ML estimates (not simulated directly).

With ML-r²SCAN+U shifted to the HSE06 gap, we obtain for K2NiTiO4 (space group Pca2_1, No. 29) a predicted blueshift of the absorption onset from the bandgap of 0.08 eV.

With ML-r²SCAN+rVV10 shifted to the HSE06 gap, we obtain for Ba3Sb4 (space group Fdd2, No. 43) a predicted blueshift of the absorption onset from the bandgap of 0.22 eV.

Calculations on MgTa2O2F8 (space group P-1, No. 2) with ML-r²SCAN+rVV10 shifted to the HSE06 gap yield a predicted blueshift of the absorption onset from the bandgap of 0.08 eV.

With ML-r²SCAN+U shifted to the HSE06 gap, we obtain for Ba3CaLa2ScF17 (space group P-1, No. 2) a predicted blueshift of the absorption onset from the bandgap of 0.12 eV.

Calculations on Sr3LaMn2W2O12 (space group P1, No. 1) with ML-r²SCAN+U shifted to the HSE06 gap yield a predicted blueshift of the absorption onset from the bandgap of 0.20 eV.

Calculations on SrYLiS3 (space group Pnma, No. 62) with ML-r²SCAN shifted to the HSE06 gap yield a predicted blueshift of the absorption onset from the bandgap of 0.57 eV.

Calculations on SnCeF5 (space group Immm, No. 71) with ML-r²SCAN+U shifted to the HSE06 gap yield a predicted blueshift of the absorption onset from the bandgap of 1.44 eV.

With ML-r²SCAN shifted to the HSE06 gap with spin–orbit coupling, we obtain for Cs5RbF6 (space group C2/m, No. 12) a predicted blueshift of the absorption onset from the bandgap of 0.26 eV.